According to ML-HSE06 with spin–orbit coupling, the interface of In0.875Al0.125P with In0.9375Al0.0625As (substrate: GaAs0.875P0.125(001)) (remark: this method failed a lab check) has a conduction band offset (In0.9375Al0.0625As relative to In0.875Al0.125P) of -0.54 eV.